{"compound": "In0.25Al0.1875Ga0.5625As/Al0.875Ga0.125As0.6875Sb0.3125 on GaAs(001)", "method": "ML-HSE06 + SOC", "remark": "this method failed a lab check", "valence band offset Ev(In₀.₂₅Al₀.₁₈₇₅Ga₀.₅₆₂₅As) − Ev(Al₀.₈₇₅Ga₀.₁₂₅As₀.₆₈₇₅Sb₀.₃₁₂₅) [eV]": -0.10}
{"compound": "AlAsSb (87.5% Sb)–In₀.₆₂₅Al₀.₃₇₅As₀.₆₂₅P₀.₃₇₅ heterointerface grown on InP(001)", "method": "ML-HSE06 + SOC", "remark": "this method failed a lab check", "valence band offset Ev(AlAs₀.₁₂₅Sb₀.₈₇₅) − Ev(In₀.₆₂₅Al₀.₃₇₅As₀.₆₂₅P₀.₃₇₅) [eV]": 0.70}
{"compound": "Al₀.₆₂₅Ga₀.₃₇₅As₀.₁₈₇₅Sb₀.₈₁₂₅–Al₀.₈₇₅Ga₀.₁₂₅As₀.₈₇₅P₀.₁₂₅ heterointerface grown on AlSb(001)", "method": "ML-HSE06 + SOC", "remark": "this method failed a lab check", "valence band offset Ev(Al₀.₆₂₅Ga₀.₃₇₅As₀.₁₈₇₅Sb₀.₈₁₂₅) − Ev(Al₀.₈₇₅Ga₀.₁₂₅As₀.₈₇₅P₀.₁₂₅) [eV]": 0.39}
{"compound": "In0.1875Ga0.8125As0.6875Sb0.3125/Zn0.5Mg0.5Se on GaSb(001)", "method": "ML-HSE06 + SOC", "remark": "this method failed a lab check", "valence band offset Ev(In₀.₁₈₇₅Ga₀.₈₁₂₅As₀.₆₈₇₅Sb₀.₃₁₂₅) − Ev(Zn₀.₅Mg₀.₅Se) [eV]": 1.50}
{"compound": "SiGe (21.875% Ge)–Si heterointerface grown on Si₀.₅Ge₀.₅(001)", "method": "ML-HSE06 + SOC", "remark": "this method failed a lab check", "valence band offset Ev(Si₀.₇₈₁₂₅Ge₀.₂₁₈₇₅) − Ev(Si) [eV]": 0.11}
{"compound": "GaAsSb (56.25% Sb)–InGaAs (56.25% In) heterointerface grown on GaAs(001)", "method": "ML-HSE06 + SOC", "remark": "this method failed a lab check", "valence band offset Ev(GaAs₀.₄₃₇₅Sb₀.₅₆₂₅) − Ev(In₀.₅₆₂₅Ga₀.₄₃₇₅As) [eV]": 0.51}
{"compound": "InAlP (12.5% In)–In₀.₂₅Al₀.₆₂₅Ga₀.₁₂₅As₀.₇₅P₀.₂₅ heterointerface grown on Si₀.₂₅Ge₀.₇₅(001)", "method": "ML-HSE06 + SOC", "remark": "this method failed a lab check", "valence band offset Ev(In₀.₁₂₅Al₀.₈₇₅P) − Ev(In₀.₂₅Al₀.₆₂₅Ga₀.₁₂₅As₀.₇₅P₀.₂₅) [eV]": -0.53}
{"compound": "MgSSe (62.5% Se)–GaPSb (87.5% Sb) heterointerface grown on InP(110)", "method": "ML-HSE06 + SOC", "remark": "this method failed a lab check", "valence band offset Ev(MgS₀.₃₇₅Se₀.₆₂₅) − Ev(GaP₀.₁₂₅Sb₀.₈₇₅) [eV]": -2.49}